Estimates, from a fitted model

# ML-estimated bandgap [eV]; ML-estimated bulk modulus [GPa]
Zn4SiS6: 3.60 60
NiSb2S6: 1.04 38.4
Co4Au6O13: 1.77 153
Cs2RbVBr6: 2.09 13.6
Sn2B2O7: 4.46 160
Bi2Te0.6S1.4O9: 3.38 55
Ta2FeSe5: 0.41 50
Sr3SO2: 4.29 74
EuInCuS3: 1.99 51
Zn0.03AsFe0.97S [P2_1/c]: 0.14 124
Tb2HfTe5: 0.28 56
Rb2MoCl6: 1.73 14.8
Hg3S4: 1.80 32.0
Co2Se3 (cobalt(III) selenide): 0.32 91
AlBr (aluminum monobromide): 2.06 18.9
Sr2Ni0.89Zn0.11TeO6: 3.88 142
K3Ta2.85Nb0.15Fe2O12: 2.43 113
KSb15PbSe15S9: 1.19 29.5
Cu2.01Zn0.93Hg0.1Ba0.98Se4: 1.40 49.9
Li3Tm4Tl3O12: 2.92 110
O2Se0.7Te0.3: 3.67 36.0
Al2Sb4Pb4S13: 1.65 30.0
K3Nb9(SeO8)4: 3.41 63
Rb3Cu2Bi9S17: 0.62 37.9